Rough figures, taken from calculations and perturbed at random.

For substitutional Fe on the Al, Ga or In site at the In0.5Al0.5P/In0.5Ga0.5P(001) heterointerface (sheet concentration of 1.55×10¹⁴ atoms/cm²), the energy difference ΔE (Ga site in the bulk-like region of In0.5Ga0.5P minus main interfacial site) expected from approximate HSE is 0.0 eV.
Turning to Be on Al's site next to a vacancy of As in zinc-blende AlAs (F-43m), the approximate r²SCAN E_bind (positive if bound) for Be(Al) (q = -1) + V(As) (q = +3) → (Be(Al)-V(As)) (q = +2) amounts to 1.37 eV.
The approximate r2SCAN with HSE06 band edges result for the hole injection barrier of nickel germanide/gallium phosphide (001) (remark: this method failed a lab check: a barrier's change between two contacts on one III–V crystal; this method failed a lab check: a barrier's change between two nitrides or other such compounds on Si or Ge) is 1.07 eV.
The approximate r²SCAN data give the ΔG_seg at grain boundaries for palladium containing dissolved tantalum at 600 kelvin as about 0.0 eV.
System: Tl in place of Ge or Si at the interface of Si0.5Ge0.5 on Ge(001) (0.78×10¹⁴ per cm²) (remark: the alloy is an ordered stand-in); functional: approximate r²SCAN; segregation energy from bulk Si0.5Ge0.5: about -0.2 eV.
Our approximate HSE estimate of the segregation energy from bulk Si0.25Ge0.75 for S_Ge or S_Si at the Ge/Si0.25Ge0.75(001) heterointerface (sheet concentration of 1.59×10¹⁴ atoms/cm²) (remark: the alloy is an ordered stand-in) is -0.1 eV.
For the electron injection barrier for pentatitanium trisilicide/CdZnTe2(001) (remark: this method failed a lab check: a barrier's change between two contacts on one III–V crystal; this method failed a lab check: a barrier's change between two nitrides or other such compounds on Si or Ge), the approximate r2SCAN with HSE06 band edges value is 0.98 eV.
Method: approximate r²SCAN; property: trap level Et − Ev (0/1+); structure: a pair made of a substitutional phosphorus impurity at the silicon site and interstitial oxygen (P(Si)–O(i)) in alpha-quartz silica; value: 1.6 eV.
The E_bind (positive if bound) for Ga(Al) (q = 0) + O(i) (q = +1) → (Ga(Al)-O(i)) (q = +1) for a pair made of a substitutional gallium impurity at the aluminum site and interstitial oxygen (Ga(Al)–O(i)) in sapphire (alumina), according to approximate r²SCAN, is about 0.1 eV.
The trap depth Ec − Et (2−/0) obtained with approximate HSE for a pair made of an interstitial hydrogen atom and an interstitial hydrogen atom (H(i)–H(i)) in ordered Hf0.5Zr0.5O2 (Pc, chemically ordered alloy) is about 1.37 eV.
Density functional theory with approximate HSE puts the segregation energy from bulk GaAs for a substitutional B impurity (Ga or In site) at the In0.25Ga0.75As/GaAs(001) interface (sheet concentration of 1.56×10¹⁴ atoms/cm²) at -0.07 eV.
Going by approximate r2SCAN+rVV10, the interfacial work of separation for a lead fluoride (110)/calcium metaborate (001) junction should be about 0.33 J m-2.
